{"formula": "Ce3Ca3Sb2P4", "sg": "P2_1/c, No. 14", "case": "(10-2) slab", "xc": "ML-r²SCAN", "specific surface energy [J/m²]": 0.73}
{"formula": "Be in Pt at 550 K", "xc": "ML-r²SCAN", "ΔG_seg at grain boundaries [eV]": -0.40}
{"formula": "a-Na0.43Y0.35Si0.22OxNy (N/(N+O) = 0.3)", "xc": "ML-r²SCAN", "remark": "a learned potential made the glass", "zero-frequency dielectric constant": 12.7}
{"formula": "Pt2CuSiO7", "sg": "P-1, No. 2", "xc": "ML-r²SCAN+U", "formation enthalpy [eV per atom]": -1.32}